Estimated by a model fitted to DFT

1. hexagonal La2O3 (space group P-3m1), C on La's site next to Hf on La's site: ML-estimated hybrid DFT (HSE06) E_b for E_F at midgap (energy cost of separating the pair) 0.64 eV
2. AlN (aluminium nitride), V(N)–Sn(Al) pair: ML-predicted hybrid DFT (HSE06) E_b for E_F at the CBM (energy cost of separating the pair) 2.97 eV
3. α-quartz germanium(IV) oxide, Zn(Ge)–K(Ge) pair: ML-predicted hybrid DFT (HSE06) (remark: shallow levels aren't counted) ε(2−/−) − E_v 3.18 eV
4. baddeleyite (zirconium(IV) oxide), Na(i)–La(Zr) pair: estimated hybrid DFT (HSE06) (remark: shallow levels aren't counted) ε(0/+) − E_v 0.6 eV
5. 3C-SiC (space group F-43m), Se on C's site next to interstitial Si: ML-estimated hybrid DFT (HSE06) (remark: shallow levels aren't counted) ε(+/2+) − E_v 1.84 eV
6. HfZrO4 (space group Pc), Mg on Zr's site next to Ti on Hf's site, an ordered alloy: ML-estimated hybrid DFT (HSE06) (remark: shallow levels aren't counted) ε(+/2+) − E_v 0.41 eV
7. monoclinic InGaZnO4 (indium gallium zinc oxide) (space group P2/m, No. 10), V(Zn)–P(O) pair, ordered alloy: ML-estimated hybrid DFT (HSE06) (remark: shallow levels aren't counted) ε(4+/5+) − E_v 1.05 eV
8. InP (indium monophosphide), H(i)–Sc(In) pair: ML-estimated hybrid DFT (HSE06) E_b for E_F at midgap (energy cost of separating the pair) 0.22 eV